Surrogate-model predictions for known or invented materials (not calculations).

O4SiZr (#216), V_O defect by ML-r2SCAN with HSE06 band edges (remark: further charges may be stable) → transition level above valence band (+1/0) 2.55 eV
amorphous Zn0.5Ga0.5O1.5N0.17 on 4H-SiC by ML-r2SCAN with hybrid band edges (remark: a learned potential made the glass; this method failed a lab check) → electron barrier -1.13 eV
Na3InS3 (C2/c) by ML-r2SCAN+rVV10 → hole mass 2.35 m_e
Ru (0001)/Sr2TiO4 (001) stack by ML-r2SCAN+rVV10 with HSE06 band edges → electron barrier 0.83 eV